Learned estimates of DFT results for known or invented materials (not first-principles results).

We ran ML-r²SCAN on amorphous Si47V24Sc20Al9 oxynitride with 23% N (remark: a learned potential made the glass) and found that its formation energy per atom is -2.56 eV/atom.

We ran ML-r2SCAN+rVV10 on a film of CuPd (110) on PtSi (210) (MnP type) (remark: this method failed a lab check) and found that its ideal work of separation is 3.11 J m⁻².

When KTaO₃/AgTa₀.₂₅Nb₀.₇₅O₃, strained to SrTiO₃ (001) is calculated with an ML model of a dielectric-dependent hybrid + SOC (remark: this method failed a lab check), the electron barrier from KTaO₃ into AgTa₀.₂₅Nb₀.₇₅O₃ is -0.50 eV.

When MoSi₂O₇ (Ima2, No. 46) is calculated with ML-r2SCAN+U and HSE06, the clamped-ion dielectric permittivity ε(∞) is 2.67.

We ran ML-r2SCAN+U on NiFe2SiO6 (Cmme) and found that its effective mass (holes) is 3.3 m₀.

When amorphous silicon zirconium aluminum oxide (Zr/(Si+Zr+Al) = 0.22, Al/(Si+Zr+Al) = 0.16) is calculated with ML-r2SCAN with HSE06's shift (remark: a learned potential made the glass; this method failed a lab check), the estimated Eg (Tauc) is 5.84 eV.

When Li₂ZrSe₃ (C2/m, No. 12) is calculated with ML-r²SCAN, the clamped-ion permittivity ε∞ computed with the r2SCAN functional is 7.71.

When the Ge_P defect in HgP₂ (P4₃2₁2, No. 96) (at the chemical potential limit most favorable to the defect) is calculated with ML-r2SCAN with HSE06 band edges (remark: further charges may be stable), the formation energy ΔEf with the Fermi level at the center of the bandgap is 0.52 eV.

When a dilute Ir dopant in Co (Fm3̄m, No. 225) is calculated with ML-r²SCAN, the enthalpy of solution from the pure element is 0.20 eV.

We ran ML-r²SCAN on the (001) surface of monoclinic Nb₁₂WO₃₃ (from the bulk band edges) and found that its ionization potential (IP) is 7.76 eV.

We ran ML-r2SCAN+rVV10 on amorphous Si55B23Te22 oxynitride with 41% N (remark: a learned potential made the glass) and found that its formation energy per atom is -1.75 eV/atom.

We ran ML-r2SCAN+rVV10 on a-SiZnON (26 at.% Si, 12.2 at.% Zn, 56.8 at.% O and 4.9 at.% N) (remark: a learned potential made the glass) and found that its elastic modulus is 75 GPa.